Neural-network predictions for known or invented materials (not first-principles results)

ML-r²SCAN predicts that Ga and Al on each other's sites in MgGaAl in Pnma (charge: 0) has an antisite pair formation energy (nearby sites) of 0.33 eV.

ML-r2SCAN+rVV10 with HSE06 band edges gives silicon-site gallium (GaSi) in In2 P4 Si1 Zn1 in #82 (at the defect's most favorable μ limit) (remark: further charges may be stable) a formation energy for E_F in the middle of the band gap of -0.04 eV.